P42/mnm IrO2(110) on I-42d CuBS2(110) by ML-r2SCAN+rVV10 (remark: this method failed a lab check) -> work of separation W_sep 1.32 J/m²
SrZrO3(110) (Pm-3m)/MgCl2(0001) (P-3m1) interface by ML-r2SCAN+rVV10 (remark: this method failed a lab check) -> work of separation W_sep 0.27 J/m²
I-43d Cu15Si4(110) on I-42d SiO2(001), fit 4 by ML-r2SCAN+rVV10 (remark: this method failed a lab check) -> work of separation W_sep 1.71 J/m²
Ti5Si3(0001) (P6_3/mcm)/TbPO4(100) (I4_1/amd) interface by ML-r2SCAN+rVV10 (remark: this method failed a lab check) -> work of separation W_sep 1.36 J/m²